Properties predicted by machine learning for possibly hypothetical materials:

[ML-r2SCAN+rVV10] film of In(101) on NiSi2(110) (remark: this method failed a lab check): work of adhesion (at most twice the metal's surface energy) = 1.03 J/m²
[ML-DFT (r2SCAN)] Ru2Pd3Sn2 [P4/mmm]: cohesive energy with spin-orbit coupling = 4.54 eV/atom
[ML-DFT (r2SCAN)] Sc2Ni3Be [P63/mmc]: reflectance (450 nm) = 58.5 %
[ML-DFT (r2SCAN)] Hf4InW2N2 [I41/amd]: net moment = 0.000 μB/atom
[ML-r2SCAN+rVV10 with HSE06 band edges] hexagonal C(0001) contact to cubic FeSi(100) (remark: this method failed a lab check): hole barrier = 0.68 eV
[ML-DFT (r2SCAN)] Sc6Mn2B6MoIr12 [Amm2]: hydrostatic bulk modulus = 235 GPa
[ML-r2SCAN+rVV10] C7H13FHf2O [P-1]: universal anisotropy index = 2.13
[ML-DFT (r2SCAN)] Zr5Ta10Ti6CoRu2 [I4mm]: resistivity times mean free path = 11.6 ×10⁻¹⁶ Ω m²
[ML-r2SCAN+rVV10 and r2SCAN] Bi2HgS4 [C2/m]: hole polaron binding = 40 meV
[ML-DFT (r2SCAN)] ZrCuZn [P-62m]: absorption of a small sphere in water (400 to 700 nm) = 15.6 μm²/μm³
[ML-DFT (r2SCAN)] W6Ni6N [Fd-3m]: reflectance (550 nm) = 59.6 %
[ML-DFT (r2SCAN)] ScPt4 [Imma]: reflectance (650 nm) = 57.6 %
[ML-DFT (r2SCAN)] Rh6Y2N [Fm-3m]: reflectance (dip in reflectance) = 44.3 %
[ML-r2SCAN+rVV10] Cs2C14Bi3 [P1]: states at Fermi level = 0.148 per eV per atom
[ML-r2SCAN+U] YTa3O9 [C2/m]: elastic constant (C11) = 380 GPa
[ML-DFT (r2SCAN)] Nb9CuNi2Se12S6 [P2/m] (remark: probably metallic, and in good metals electrons carry most of the heat): minimum lattice thermal conductivity = 0.694 W/(m K)
[ML-DFT (r2SCAN)] Sr2Pd3Si2 [C2/m]: cohesive energy = 4.33 eV/atom
[ML-hybrid DFT (HSE06)] SrTl2In4Ge2Se6 [P-3m1]: reflectance below the gap = 0.261
[ML-DFT (r2SCAN)] CoRu6P [Fm-3m]: density = 11.0 g/cm³
[ML-r2SCAN with spin–orbit coupling] P2O3 [C2]: valence spin splitting coefficient α = 0.0594 eV Å
[ML-r2SCAN+rVV10] Cs3Ag3Ta2Se8 [C2]: electron density of states mass = 2.65 m_e
[ML-DFT (r2SCAN)] Mn2AlGe [P21/m]: interband ε2 (0.5 eV) = 48
[ML-r2SCAN with spin–orbit coupling] Ba2HgO2At2 [C2/m]: valence spin splitting = 0.00 meV
[ML-DFT (r2SCAN)] YAl4Cu6S [P3m1]: interband ε2 (0.75 eV) = 44.8